# Estimates from a network trained on simulations for possibly hypothetical materials (not simulated directly)

| Formula | Space group | Case | Functional | κ<sub>L</sub> [W/m·K] |
|---|---|---|---|---|
| FeSbS | Pbca | at 300 K | ML-r2SCAN | 15.2 |
| Ca(ClO2)2 | Ccce | at 300 K | ML-r²SCAN+rVV10 | 4.3 |
| trigonal CaF<sub>6</sub>Ni | P3 | calculated at 300 K | ML-r²SCAN+U | 1.19 |
| monoclinic BeIn<sub>2</sub>O<sub>6</sub>Si | C2 | calculated at 300 K | ML-r2SCAN | 7.9 |
| tetragonal AlGaSe<sub>2</sub> | I4/mcm | calculated at 300 K | ML-r²SCAN+rVV10 | 3.03 |
| AgGaSiSe4 | P21 | at 300 K | ML-r²SCAN+rVV10 | 1.34 |
| orthorhombic Cs<sub>4</sub>KLi<sub>2</sub>S<sub>17</sub>Ta<sub>2</sub> | Fddd | calculated at 300 K | ML-r²SCAN+rVV10 | 0.48 |
| CuFeF5 | C2/c | at 300 K | ML-r²SCAN+U | 2.50 |